Estimated by a model fitted to DFT

We ran ML-estimated HSE06 on the P-on-O substitution directly beside a vacant O site in m-HfO2 and found that its fixed-charge binding energy for P_O(-1) + v_O(+1) → P_O–v_O(0) is 1 eV. We ran surrogate HSE06 on a F_i interstitial beside S on the O site in quartz (SiO2) (P3221) and found that its Fermi-level-dependent binding energy at the valence band's top is 2.83 eV. We ran ML-estimated HSE06 on a nearest-neighbor pair of a Li interstitial and Zr at a Ga site in monoclinic Ga2O3 and found that its binding energy when E_F lies at the host's own trapped hole's level is -0.39 eV. We ran ML-HSE06 on Be in place of one Al atom paired with a N atom occupying an O site in α-Al2O3 and found that its pair binding energy (Be_Al(-1) + N_O(0) → Be_Al–N_O(-1)) is 0.22 eV. We ran estimated HSE06 on a Cr_i interstitial beside a Ge_C substitution in 3C-SiC and found that its binding energy when E_F lies at the valence band's top is 0.27 eV. We ran ML-predicted HSE06 on the Ca_Ga-Te_N complex in α-GaN and found that its reaction energy gain for Ca_Ga(+1) + Te_N(+2) + h⁺ → Ca_Ga–Te_N(+4) is 1.74 eV. When the Cr interstitial complexed with the vanadium interstitial in Si is calculated with ML-estimated HSE06, the association energy for Cr_i^0 + vanadium_i^0 -> (Cr_i-vanadium_i)^0 (energy released on pairing) is 1.11 eV. When interstitial vanadium next to a missing O atom in monoclinic ZrO2 (P2_1/c) is calculated with ML-estimated hybrid DFT (HSE06), the complex binding energy (> 0 is attractive) for (v_O–vanadium_i)[+5] from v_O[+2] + vanadium_i[+3] is -0.67 eV. We ran estimated HSE06 on a complex of substitutional Mg on the C sublattice and a Mn_i interstitial in diamond (C) and found that its binding energy for E_F pinned at mid-gap is 4.74 eV. We ran ML-estimated HSE06 on the C-on-As substitution in the first coordination shell of Ga at a site normally held by As in zinc-blende GaAs and found that its binding energy for all-neutral constituents is 0.67 eV. When the nearest-neighbour configuration of an interstitial Co atom and Fe substituting for Ga in zinc-blende GaSb (F-43m) is calculated with ML-predicted HSE06, the pair binding energy (Fe_Ga(-1) + Co_i(+1) → Fe_Ga–Co_i(0)) is 0.44 eV. We ran ML-estimated HSE06 on a nearest-neighbor pair of a F_i interstitial and a carbon interstitial in HfZrO4 (Pc) (an ordered alloy) and found that its binding energy with the Fermi level at the host's own trapped hole's level is -0.04 eV. We ran estimated HSE06 on the Sn_B substitutional defect next to P substituting for N in hexagonal BN and found that its binding energy (positive if they attract) (Fermi level at the valence band's top) is 0.42 eV. We ran estimated HSE06 on a nearest-neighbor pair of an O atom at an interstitial site and Y at an In site in bixbyite In2O3 and found that its fixed-charge binding energy (q = +1) is 0.42 eV. When hafnium at an aluminum site paired with substitutional antimony on the aluminum sublattice in wurtzite AlN is calculated with estimated HSE06, the equilibrium binding energy at the conduction band's bottom is 1.39 eV. We ran surrogate HSE06 on Zr substituting for W with N occupying one S site as its nearest neighbour in tungstenite (WS2) (P63/mmc) and found that its pair binding energy for a Fermi level at the valence band's top is 0.43 eV. We ran estimated HSE06 on the Fe-on-Ti substitution adjacent to a single S atom replacing O in rutile TiO2 and found that its association energy for Fe_Ti(-1) + S_O(+2) → Fe_Ti–S_O(+1) is 0.47 eV. When tungsten on the titanium site paired with a beryllium interstitial in tetragonal SrTiO3 is calculated with ML-predicted HSE06, the binding energy (positive if they attract) (between neutral defects) is 0.07 eV.